Machine-learning estimates, not calculations

N on Ga's site next to interstitial Cu in wurtzite GaN (P63mc) was studied in ML-hybrid DFT (HSE06), where its E_bind (positive means attraction) for N_Ga• + Cuᵢ• ⇌ (N_Ga–Cuᵢ)•• equals 0.78 eV.

Within ML-predicted hybrid DFT (HSE06), a nitrogen–nitrogen defect pair (N_O–N_O) in monoclinic hafnium oxide is found to have an E_bind (positive means attraction) for Fermi level in the middle of the gap of -0.29 eV.